Estimated by a model fitted to DFT

* β-Ga2O3 [C2/m], Ag on Ga's site next to La on Ga's site: ML-hybrid DFT (HSE06) (remark: shallow levels aren't counted) transition level above valence band (-1/-2) 1.98 eV
* aluminium nitride (AlN), lithium atom occupying an aluminum lattice site next to a nitrogen interstitial: ML-predicted hybrid DFT (HSE06) (remark: shallow levels aren't counted) transition level above valence band (-1/-2) 3.77 eV
* monoclinic zirconium(IV) oxide [P2_1/c], arsenic atom occupying a zirconium lattice site next to a niobium atom occupying a zirconium lattice site: ML-estimated hybrid DFT (HSE06) (remark: shallow levels aren't counted) transition level above valence band (-3/-4) 4.87 eV
* theta-aluminum(III) oxide, silicon atom occupying an aluminum lattice site next to a titanium atom occupying an aluminum lattice site: estimated hybrid DFT (HSE06) (remark: shallow levels aren't counted) transition level above valence band (0/-1) 6.47 eV